{"compound": "TiNb2Re (111) surface", "space_group": "Fm-3m", "method": "ML-DFT (r2SCAN)", "work function [eV]": 3.55}
{"compound": "Na3Am6VO8 (110) surface", "space_group": "C2/c", "method": "ML-DFT (r2SCAN)", "work function [eV]": 2.34}